CaHf$_{15}$O$_{31}$ in P1 was studied in ML-DFT (r2SCAN), where its ΔE(VB1–VB2) equals 0.038 eV. Mn$_5$Pd$_6$Cu in P2/m was studied in ML-DFT (r2SCAN), where its largest sphere-integrated spin magnetic moment equals 4.15 μ_B. Within ML-DFT (r2SCAN), Ti$_2$TcAl in P4/mmm is found to have an elastic anisotropy (universal index) of 0.217. Au$_2$Ir$_2$O$_7$ in Fd$\bar{3}$m was studied in ML-r2SCAN+rVV10, where its largest local moment equals 0.249 μ_B.